Machine-learning estimates, not calculations

* theta-Al2O3 (C2/m), Ga on Al's site next to interstitial Cl: ML-estimated HSE06 binding energy (positive if they attract) (Fermi level at the valence band's top) 0.1 eV
* 3C-SiC, Ge at a site normally held by Si and one I atom in place of a host C atom side by side: estimated HSE06 fixed-charge binding energy (q = +3) -0.08 eV
* monoclinic HfO2, Nb occupying one Hf site next to B on the Hf sublattice: ML-estimated HSE06 binding energy of the complex formed via B_Hf(-1) + Nb_Hf(-1) → B_Hf–Nb_Hf(-2) 0.09 eV
* α-quartz SiO2, nearest-neighbour configuration of N on the O sublattice and substitutional I on the O site: ML-HSE06 (remark: shallow levels aren't counted) transition level above valence band (+1/0) 2.86 eV
* wurtzite AlN, B on Al's site next to La on Al's site: surrogate HSE06 (remark: shallow levels aren't counted) +1/0 thermodynamic level (from VBM) 0.93 eV
* wurtzite GaN (P63mc), nearest-neighbour pair of Zr occupying one Ga site and the Fe_Ga substitutional defect: surrogate HSE06 complex binding energy for total charge 0 0.71 eV